monoclinic BaPd(NO$_3$)$_2$ (space group C2/c, monoclinic) was studied in ML-r²SCAN, where its electron effective mass equals 5.5 m_e.

Within ML-r²SCAN, monoclinic Cu$_2$BeSiSe$_2$S$_2$ (space group C2, monoclinic) is found to have an electron effective mass of 0.42 m_e.

triclinic C$_7$H$_{13}$FeClO$_9$ (space group P-1, triclinic) was studied in ML-r2SCAN+U+rVV10, where its electron effective mass equals 8.2 m_e.

Within ML-r2SCAN+rVV10, monoclinic Rb$_6$BrCl$_5$ (space group C2/m, monoclinic) is found to have an electron effective mass of 0.42 m_e.

CdCaO2 (space group P3m1) was studied in ML-r2SCAN, without spin-orbit coupling, over all directions, where its electron effective mass equals 0.32 m_e.

orthorhombic YCoO$_3$ (space group Pcca, orthorhombic) was studied in ML-r²SCAN, where its electron effective mass equals 2.26 m_e.

Within ML-r²SCAN, AlB3N4 (space group P-43m) is found to have an electron effective mass of 0.40 m_e.

Within ML-r2SCAN+rVV10, CsCaYBr6 (space group P-31c) is found to have an electron effective mass of 6.9 m_e.